Estimated by a model fitted to DFT

We ran estimated r2SCAN+rVV10 on Ti3AlN (100) [Pm-3m]/Pt (110) [Fm-3m] and found that its interface separation energy is 5.24 J/m2.
When TiAl (101) [P4/mmm]/IrO2 (110) [P42/mnm] is calculated with estimated r2SCAN+rVV10, the interface separation energy is 4.69 J/m2.